{"formula": "interface of Al₀.₀₆₂₅Ga₀.₉₃₇₅As with In₀.₄₃₇₅Ga₀.₅₆₂₅As, coherently strained to (110)-oriented GaAs", "xc": "ML-HSE06 + spin-orbit coupling", "remark": "this method failed a lab check", "conduction band lineup (second layer measured from the first layer) [eV]": -0.30}
{"formula": "trigonal Ba₉Si₂Ge₃N₁₂", "sg": "P3̄1c", "case": "(31̄2̄1) surface plane", "xc": "ML-DFT-r2SCAN", "ionization potential (IP) [eV]": 1.94}
{"formula": "rhombohedral C₁₆H₁₄N₂OS", "sg": "R3", "case": "point defect S_C, in the growth environment that most promotes this defect", "xc": "ML-r²SCAN with HSE06 band edges", "remark": "further charges may be stable", "defect formation energy with EF halfway between the VBM and CBM [eV]": 0.78}
{"formula": "SrVO₃/GaAs(001) stack", "xc": "ML-r²SCAN with HSE06 band edges", "remark": "this method failed a lab check", "electron Schottky barrier [eV]": 0.80}
{"formula": "orthorhombic Sr₂MgAs₂", "sg": "Cmc2₁", "xc": "ML-DFT-HSE06", "estimated bandgap energy [eV]": 1.81}
{"formula": "monoclinic Sc₂Ge₂O₇", "sg": "C2/m", "case": "point defect Va_Ge", "xc": "ML-r²SCAN with HSE06 band edges", "remark": "further charges may be stable", "(+/0) donor level above the valence band [eV]": 2.49}
{"formula": "a-Si₀.₇₁Al₀.₁₅Ti₀.₁₄O₁.₉₂₅", "xc": "ML-DFT-r2SCAN", "remark": "a learned potential made the glass", "formation energy [eV/atom]": -2.96}
{"formula": "orthorhombic Zr(SO₄)₂", "sg": "Pnma", "case": "point defect Nb_Zr", "xc": "ML-DD-RSH-CAM", "remark": "further charges may be stable", "(+/0) donor level above the valence band [eV]": 4.19}